Formula & Symmetry & System & Theory & Remark & Formation energy with Fermi level in mid gap [eV] \\
\hline
rhombohedral InF$_3$ (indium trifluoride) & #167 & H in an interstitial position (H$_{i}$), in the growth environment that most promotes this defect & ML-r²SCAN with HSE06 band edges & further charges may be stable & -0.5 \\
Sr2BiScO6 & P21/c & Na on Sr's site, in the growth that favours it most & ML-r²SCAN with HSE06 band edges & further charges may be stable & 1.0 \\
rhombohedral As1 Ga2 P1 & #160 & substitutional Fe on the Ga site (FeGa), in the growth environment that most promotes this defect & ML-r²SCAN with HSE06 band edges & further charges may be stable & 1.2 \\
tetragonal CuCd$_2$InSe$_4$ (copper cadmium indium selenide) & #121 & Cd monovacancy (VCd), in the growth environment that most promotes this defect & ML-r²SCAN with HSE06 band edges & further charges may be stable & 1.4 \\